# Estimates from a network trained on simulations for materials that may not exist (not simulated directly)

We ran ML-r2SCAN+rVV10 on LaTeCl (P4/nmm) and found that its lattice contribution to the thermal conductivity at room temperature (directional average, single isotope per element, r2SCAN + BTE) is 4.3 W m⁻¹ K⁻¹.
When BeZnGe2As4 (I-4) is calculated with ML-r2SCAN, the lattice contribution to the thermal conductivity at room temperature (directional average, single isotope per element, r2SCAN + BTE) is 29.0 W m⁻¹ K⁻¹.
We ran ML-r2SCAN+rVV10 on SiInGeP₃ (Cm) (at 300 K) and found that its lattice contribution to thermal conductivity in the isotopically pure limit is 19.5 W m⁻¹ K⁻¹.
When CdScCsSe₃ (Cmcm) (at 300 K) is calculated with ML-r2SCAN+rVV10, the lattice contribution to thermal conductivity in the isotopically pure limit is 1.33 W m⁻¹ K⁻¹.
When B16SbAs8P7 (I-4) (at 300 K) is calculated with ML-r2SCAN+rVV10, the lattice contribution to thermal conductivity in the isotopically pure limit is 164 W m⁻¹ K⁻¹.
When SrRaBaO₃ (F4̄3m) (temperature: 300) is calculated with ML-r2SCAN, the lattice contribution to the thermal conductivity at room temperature (directional average, single isotope per element, r2SCAN + BTE) is 3.4 W m⁻¹ K⁻¹.
When IrP2 (Pnnm) (at 300 K) is calculated with ML-r2SCAN, the lattice contribution to thermal conductivity in the isotopically pure limit is 55 W m⁻¹ K⁻¹.
We ran ML-r2SCAN on barium orthoplumbate (Ba₂PbO₄) (Pbam) and found that its lattice contribution to the thermal conductivity at room temperature (directional average, single isotope per element, r2SCAN + BTE) is 3.8 W m⁻¹ K⁻¹.